Predictions of a model fitted to DFT for possibly hypothetical materials.

formula  space group  system  method  result
GaCuBH8  P1  -  ML-r2SCAN shifted to the HSE06 gap  birefringence (λ = 589 nm) 0.141
CaTa4As3  P4/mmm  -  ML-r²SCAN  optical absorption per unit volume of a small spherical particle in water between 400 and 700 nm 14.0 μm²/μm³
Ga8Co5Bi3As5  P-43m  -  ML-r2SCAN+rVV10  DOS at the Fermi level 0.267 per eV per atom
RaCaPdTiO6  F-43m  V_O[0] center  ML-r2SCAN+rVV10  ΔM_tot per vacancy 0.001 μ_B